# Estimates from a network trained on simulations for real and hypothetical materials (not calculations)

We ran ML-r2SCAN and r2SCAN+rVV10 on rhombohedral LaBN₂ (R3̄c) and found that its sub-gap reflectivity R is 0.174.
When CrCa(P2O7)2 (P1) is calculated with ML-r2SCAN+U and HSE06, the sub-gap reflectivity R is 0.105.
When monoclinic Na₃ScI₆ (P2₁/c) is calculated with ML-HSE, the sub-gap reflectivity R is 0.102.
When monoclinic MgPoO₃ (P2₁) is calculated with ML-r²SCAN, the sub-gap reflectivity R is 0.117.
When hexagonal Tb₃CuSiSe₇ (P6₃) is calculated with ML-HSE, the sub-gap reflectivity R is 0.218.
When hexagonal NaCaAs (P6̄2m) is calculated with ML-HSE, the sub-gap reflectivity R is 0.209.
When tetragonal ordered Mg₀.₈Zn₀.₂S (I4̄) is calculated with ML-r²SCAN, the sub-gap reflectivity R is 0.112.
We ran ML-HSE on trigonal ScMnSeO₆ (P3̄1c) and found that its sub-gap reflectivity R is 0.129.
We ran ML-r²SCAN on KHfIO6 (P6322) and found that its sub-gap reflectivity R is 0.070.
When C13H13NO4 (P-1) is calculated with ML-r²SCAN, the sub-gap reflectivity R is 0.069.
We ran ML-r²SCAN on monoclinic YVPH₃O₅ (Pm) and found that its sub-gap reflectivity R is 0.091.
When triclinic LiPrPt₂SeO₇ (P1̄) is calculated with ML-HSE, the sub-gap reflectivity R is 0.138.